Q: What does ML-r2SCAN+rVV10 with HSE06 band edges give for P-6m2 WN(0001) on P-31m PbSb2O6(10-11) (remark: this method failed a lab check)?
A: The φ$_{Bn}$ is 0.7 eV.

Task: estimate the ML-r2SCAN+rVV10 with HSE06 band edges result for tetragonal NbPd$_3$(112)/rhombohedral Al$_2$O$_3$(0001) (remark: this method failed a lab check).
Answer: φ$_{Bn}$ 4.5 eV

Task: estimate the ML-r2SCAN+rVV10 with HSE06 band edges result for cubic LaTe(100)/tetragonal InGaAs$_2$(100) [zincblende (110)] (remark: this method failed a lab check).
Answer: φ$_{Bn}$ 0.0 eV

Q: What does ML-r2SCAN+rVV10 with HSE06 band edges give for P6/mmm TaB2(0001) on Pm-3m BaZrO3(110) (remark: this method failed a lab check)?
A: The φ$_{Bn}$ is 0.5 eV.

Task: estimate the ML-r2SCAN+rVV10 with HSE06 band edges result for trigonal Sb$_2$Te(0001)/rhombohedral In$_5$Cl$_9$(10$\bar{1}$1) (remark: this method failed a lab check).
Answer: φ$_{Bn}$ 1.0 eV

Q: What does ML-r2SCAN+rVV10 with HSE06 band edges give for cubic Co$_2$MnSi(110)/cubic CsPbF$_3$(100) (remark: this method failed a lab check)?
A: The φ$_{Bn}$ is 1.8 eV.

Q: What does ML-r2SCAN+rVV10 with HSE06 band edges give for α-Al(100)/spinel ZnRh$_2$O$_4$(111) (remark: this method failed a lab check)?
A: The φ$_{Bn}$ is 0.8 eV.

Task: estimate the ML-r2SCAN+rVV10 with HSE06 band edges result for P63/m Nb3Te4(11-20) on I41/amd Mg2NF(001) (remark: this method failed a lab check).
Answer: φ$_{Bn}$ 2.1 eV

Task: estimate the ML-r2SCAN+rVV10 with HSE06 band edges result for tetragonal YB$_4$(100)/tetragonal CuAlSe$_2$(101) (remark: this method failed a lab check).
Answer: φ$_{Bn}$ 1.0 eV

Q: What does ML-r2SCAN+rVV10 with HSE06 band edges give for I4/mmm TiH2(101) on R-3m B6O(01-12) (remark: this method failed a lab check)?
A: The φ$_{Bn}$ is 1.0 eV.

Q: What does ML-r2SCAN+rVV10 with HSE06 band edges give for Pm-3m NiAl(110) on Fd-3m Si(111), fit 2 (remark: this method failed a lab check)?
A: The φ$_{Bn}$ is 0.5 eV.

Task: estimate the ML-r2SCAN+rVV10 with HSE06 band edges result for α-Al(100)/monoclinic Y$_2$Si$_2$O$_7$(010) (remark: this method failed a lab check).
Answer: φ$_{Bn}$ 2.2 eV

Task: estimate the ML-r2SCAN+rVV10 with HSE06 band edges result for CsCl-type LiTl(100)/rhombohedral ZnTiO$_3$(0001) (remark: this method failed a lab check).
Answer: φ$_{Bn}$ 0.7 eV

Q: What does ML-r2SCAN+rVV10 with HSE06 band edges give for I4/mcm Pt3Ge(112) on Pnma TaVO5(100) (remark: this method failed a lab check)?
A: The φ$_{Bn}$ is 0.2 eV.

Task: estimate the ML-r2SCAN+rVV10 with HSE06 band edges result for hexagonal Be(0001)/ilmenite-type CaSnO$_3$(0001) (remark: this method failed a lab check).
Answer: φ$_{Bn}$ 3.4 eV

Task: estimate the ML-r2SCAN+rVV10 with HSE06 band edges result for orthorhombic HfSi(210)/CaIrF$_6$(10$\bar{1}$1) [R$\bar{3}$] (remark: this method failed a lab check).
Answer: φ$_{Bn}$ 0.6 eV

Q: What does ML-r2SCAN+rVV10 with HSE06 band edges give for hexagonal Tc(0001)/orthorhombic ScAlN$_2$(110) [wurtzite (10-10)] (remark: this method failed a lab check)?
A: The φ$_{Bn}$ is 1.8 eV.

Q: What does ML-r2SCAN+rVV10 with HSE06 band edges give for P-31c Ti6O(10-10) on R3m BaTiO3(11-20) (remark: this method failed a lab check)?
A: The φ$_{Bn}$ is 0.2 eV.

Q: What does ML-r2SCAN+rVV10 with HSE06 band edges give for cubic Mo$_3$Ga(110)/half-Heusler ZrCoBi(110) (remark: this method failed a lab check)?
A: The φ$_{Bn}$ is 0.5 eV.

Q: What does ML-r2SCAN+rVV10 with HSE06 band edges give for tetragonal TiAlN$_2$(001) [rock salt (100)]/trigonal Hf$_2$N$_2$S(0001) (remark: this method failed a lab check)?
A: The φ$_{Bn}$ is -0.1 eV.

Q: What does ML-r2SCAN+rVV10 with HSE06 band edges give for hexagonal TaSi$_2$(10$\bar{1}$0)/monoclinic SrGa$_4$O$_7$(100) (remark: this method failed a lab check)?
A: The φ$_{Bn}$ is 0.8 eV.

Q: What does ML-r2SCAN+rVV10 with HSE06 band edges give for I41/amd Mo2N(001) on R-3m GeSb2Te4(0001) (remark: this method failed a lab check)?
A: The φ$_{Bn}$ is -0.1 eV.

Task: estimate the ML-r2SCAN+rVV10 with HSE06 band edges result for tetragonal SrGa$_4$(112)/tetragonal BaTe$_2$(100) (remark: this method failed a lab check).
Answer: φ$_{Bn}$ 0.8 eV

Task: estimate the ML-r2SCAN+rVV10 with HSE06 band edges result for fcc Cu(100)/orthorhombic LaOS(111) (remark: this method failed a lab check).
Answer: φ$_{Bn}$ 1.6 eV